formula; symmetry; functional; reflectance (633 nm) [%]
La10Be8Al2In3Rh; P63/mmc; ML-DFT (r2SCAN); 59.8
Ca3Cu4P2; C2/m; ML-DFT (r2SCAN); 44.7